Machine-learning estimates for known or invented materials (not calculations):

CsIn3O5 (Pnma), Cs and In on each other's sites, charge: 0 by ML-r2SCAN meta-GGA → antisite pair formation energy (nearby sites) 3.53 eV
BeN2Si (Pna21), Be and Si on each other's sites, charge: 0 by ML-r2SCAN meta-GGA → antisite pair formation energy (nearby sites) 1.87 eV
WS2 (P63/mmc), S and W on each other's sites, charge: 0 by ML-r2SCAN+rVV10 → antisite pair formation energy (nearby sites) 9.91 eV
Bi5La2O15Sc3 (P3), Bi and Sc on each other's sites, charge: 0 by ML-r2SCAN meta-GGA → antisite pair formation energy (nearby sites) 1.05 eV